Estimated by a model fitted to DFT

hexagonal cobalt(10-10)/orthorhombic hafnium disilicide (021) was studied in ML-estimated r²SCAN+rVV10, where its work of interfacial separation equals 3.8 J m⁻².

Within ML-estimated r²SCAN+rVV10, tetragonal strontium orthotitanate (110)/hexagonal lanthanum fluoride selenide (10-12) is found to have a work of interfacial separation of 1.2 J m⁻².